compound; symmetry; case; method; remark; result
Y₃AlSe₂; Immm, #71; -; ML-r2SCAN+rVV10; -; bulk modulus B0 71 GPa
La₂Ga₄O₉; Pbam, #55; -; ML-r2SCAN+rVV10; -; predicted energy gap 3.76 eV
(111) Y₃AuO₆ surface; C2/m, #12; -; ML-r²SCAN; -; surface formation energy 0.99 J m⁻²
Rb₄Ba₃Li₂I₁₂; P4mm, #99; -; ML-r²SCAN; -; bulk modulus B0 12.7 GPa
CoMg on amorphous HfO2; -; -; ML-r²SCAN; "a learned potential made the glass; this method failed a lab check"; effective gate work function φm,eff 3.30 eV
B3CuO6; P21/m; (100) surface, from the bulk band edges; ML-HSE06; -; VBM depth below vacuum 8.80 eV
HfSc₃PaPdC₆; P1, #1; -; ML-PBEsol; -; ΔHf -0.55 eV atom⁻¹
MgZrNi₂F₁₀; F4̄3m, #216; -; ML-r2SCAN and HSE06; -; ε(0) 5.87
PrAl₁₂As₁₂Ru₇Au₆; R3̄m, #166; -; ML-PBEsol; -; bulk modulus B0 134 GPa
monolayer GaS on Ti2CCl2; -; -; ML-r2SCAN+rVV10; -; rigid work of separation 0.23 J m⁻²
lanthanum iron oxide; Pnma, #62; Fe–La exchange defect, charge: 0; ML-r2SCAN+U; -; antisite pair formation energy (nearby sites) 4.12 eV
TiNiGa/ZnO(0001) interface; -; -; ML-r²SCAN; -; areal energy density of the interface -1.59 J m⁻²
CaTaO2N; Cc; -; ML-r²SCAN; -; hole mass 1.14 m₀
amorphous La49Si36Ti15 oxide; -; -; ML-r²SCAN; a learned potential made the glass; form. energy -3.40 eV atom⁻¹
Cs₃LaSb₂; Ibam, #72; -; ML-r2SCAN+rVV10; -; predicted energy gap 1.05 eV
(001) Ca₃Cu₂O₅ surface; Immm, #71; -; ML-r²SCAN; -; O adsorption energy (r2SCAN) 2.91 eV
(110) PtCo₂In surface; Fm3̄m, #225; -; ML-r²SCAN; -; surface formation energy 1.32 J m⁻²
amorphous As34Sb12S54; -; -; ML-r2SCAN+D3; a learned potential made the glass; form. energy -0.09 eV atom⁻¹
Pd5BiTe2; I4/mmm; (001) surface; ML-r²SCAN; -; vacuum work function 4.50 eV
(100) SrNa₂SnS₄ surface; I222, #23; -; ML-r2SCAN+rVV10; -; VBM depth below vacuum 6.33 eV
Na(110) on KTaO3(110) (cubic perovskite structure); -; -; ML-r2SCAN+rVV10; this method failed a lab check; interface separation energy 0.88 J m⁻²
NbRh₃(111) [Pm3̄m] on a LiNbO₂(0001) [P6₃/mmc] substrate; -; -; ML-r2SCAN+rVV10 with HSE06 band edges; this method failed a lab check; electron injection barrier 2.28 eV
BaSr2TeO6; R-3; -; ML-HSE06+D3; without LO-TO splitting; top zone-centre optical mode 723 cm-1
Ca2Zn3; Immm; Zn migration by the vacancy mechanism, path: the easiest; ML-r2SCAN on a learned potential's paths; -; diffusion barrier 0.63 eV
BaLa2GeTe2; Pmmn; -; ML-r²SCAN; -; shear modulus 25.4 GPa
ZrSi/GaN(0001̄) interface; -; -; ML-r2SCAN with HSE06 band edges; this method failed a lab check; electron injection barrier 0.42 eV
Mn2ZnAs2; P42/nmc; -; ML-r²SCAN; -; ΔHf -0.34 eV atom⁻¹
C17H16Cl3N3O; P-1; (110) surface, from the bulk band edges; ML-HSE06; -; VBM depth below vacuum 6.05 eV
(101̄) MnB₁₂H₁₂ surface; C2/m, #12; -; ML-r²SCAN; -; VBM depth below vacuum 6.06 eV
largely disordered Nb₃Ta/amorphous Al₂O₃ stack, with 2 O/nm² at the interface; -; -; ML-r²SCAN; a learned potential made the glass; unrelaxed work of adhesion 2.71 J m⁻²
monolayer TiS3 on Ru(10-10); -; -; ML-r2SCAN+rVV10 with HSE06 band edges; this method failed a lab check; electron injection barrier 0.05 eV
(101) Fe₃CrV₄O₁₆ surface; P2/m, #10; -; ML-r2SCAN+U; -; VBM depth below vacuum 7.36 eV